At the ML-r2SCAN meta-GGA level, Gd2Rb4O5 (#8) shows a predicted minimum direct band gap with spin-orbit coupling of 2.53 eV.